trigonal Na5Ga3Sn6PdF40 (space group P-31c) by ML-r2SCAN => electronic permittivity by r2SCAN 2.1
amorphous Ge37Sb38Se25 by ML-r2SCAN+rVV10 (remark: a learned potential made the glass) => formation energy 0.0 eV/atom